Estimates, from a fitted model

# ML-estimated mean atomic volume [Å³]; ML-estimated Debye characteristic temperature [K]; ML-estimated bulk modulus [GPa]; ML-estimated total thermal conductivity [W/mK]
rubidium magnesium chloride Rb₂MgCl₄: 28.7 222 23.1 1.13
CaHgH16Cl4O8: 11.36 271 25.6 1.10
samarium nickel boride SmNiB₄: 10.20 666 187 22.3
Bi2FO6YbZn2: 13.93 307 96 1.69
Gd2C3: 14.41 401 122 4.29
NbH₄Cl₆O: 18.99 196 10.7 1.07
Sr₂LiPdO₄F: 12.79 390 91 2.14
CsEuAsSe3: 32.6 151 21.2 0.74
Mn3CrF7: 13.01 374 78 2.23
ZnH4IrO2F6: 10.39 294 34.5 1.38
Rb₂AlZn₀.₉₈Cd₀.₀₂F₇: 14.45 345 55 1.77
Cmcm Sr3ScCO3Cl7: 21.8 252 33.9 1.02
intermetallic NiGa₄: 16.30 331 89 30.9
Cu₃Cr₂SbBrO₈: 13.19 356 78 3.42
lanthanum zinc sulfide La₂ZnS₄: 23.2 282 64 1.38
K7Fe2O6: 19.25 286 41.5 1.92
C₃H₃AsNBr₂: 16.55 171 8.7 1.74
magnesium antimonide MgSb₂: 30.4 208 34.5 3.30
C₁₄Se₂I₄F₅: 18.46 157 10.5 1.88
Lu2Ni2Pb: 19.52 211 89 24.4
P21/c CsCoH5C2As2O6: 13.52 246 19.9 1.27
aluminum indium selenide Al₀.₁₇In₁.₈₃Se₃: 28.1 186 32.9 1.00
Cr₂Zn₂H₂O₉: 11.88 383 50.0 2.27
thallium cobalt bromide Tl₃CoBr₅: 31.6 112 17.3 0.406